These calculated values have been blurred a little, so none is exact.

Result for ErSi on a Si(110) substrate, with Be segregation (remark: this method failed its lab check; 4f levels left out), approximate r2SCAN with HSE06 band edges level, electron injection barrier: 0.2 eV.
[approximate r2SCAN] The ΔE (main interface site → interfacial interstitial site) for an interstitial copper atom at the interface of AlN grown on (0001)-oriented GaN (2.85×10¹⁴ atoms/cm²) is 0.0 eV.
In this work, the E_seg (relative to bulk In0.5Ga0.5P) for C in place of As or P at the interface of In0.5Ga0.5P on GaAs(001) (1.56×10¹⁴ per cm²) at the approximate HSE06 level is about -0.3 eV.
Applied to an O substitutional on N next to a vacant Si site in beta-trisilicon tetranitride (remark: the host may rearrange around O_N–v_Si(0); the host may rearrange around O_N–v_Si(-1); O_N–v_Si can rearrange into a lower defect), approximate PBE0 gives the transition level ε(0/1−) measured from the VBM as 1.51 eV.
For the S_Ge substitutional defect with 1 Ti, 1 Ge and 2 Si nearest neighbors at site 3 in plane 3 of Si0.5Ge0.5/a-Ti0.62(Si,Ge)0.38 interface sample 3, the ΔΦBn at the approximate r2SCAN (VASP, relaxed) level of theory is -0.43 eV.
The approximate r2SCAN functional places the lowest obtained energy ΔE_min at 4.67 Å defect spacing and charge 0, measured from the closest-pair configuration for an Al substitutional on Sn next to a F substitutional on O in rutile tin(IV) oxide (P4_2/mnm) at about 0.8 eV.
The approximate r2SCAN+rVV10 with HSE06 band edges number for the electron injection barrier of the ThNi2(10-11)/SiC(110) (F-43m) contact (remark: this method failed a lab check: a barrier's change between two metals on one substrate) is about 0.51 eV.
Property: hole injection barrier; system: Mo3Os on a 3C-SiC(001) substrate (remark: this method failed its lab check); approximate r2SCAN with HSE06 band edges value: 1.85 eV.
Based on approximate r2SCAN, the intergranular segregation free energy for a solid solution of aluminum in silver at a temperature of 450 K is estimated at about -0.12 eV.
For Pt migration by the interstitial mechanism in HfZrO4 (Pc, ordered ferroelectric, charge +2), the approximate r2SCAN 3D migration energy Em (upper bound) is about 3.46 eV.
For the hole barrier from Ge3N4 into InAs for P31c Ge3N4(10-10) on F-43m InAs(110), the approximate r2SCAN+rVV10 with HSE06 band edges value is about -1.17 eV.
Modelling Sb(0001) on VB(101) (CrB structure) with approximate r2SCAN+rVV10, one finds that the separation work is about 1.66 J m-2.
Approximate HSE06 transition level ε(1+/1−) measured from the VBM for a F substitutional on O next to a Mg substitutional on Hf in polar orthorhombic hafnium(IV) oxide (Pca2_1) (remark: the host may rearrange around F_O–Mg_Hf(+1)): 0.63 eV.
For interstitial O at the Si0.5Ge0.5/Si(001) interface (0.84×10¹⁴ atoms/cm²) (remark: the alloy is an ordered stand-in), we find the approximate r2SCAN E(impurity at interface) − E(impurity in bulk Si) to be -0.1 eV.
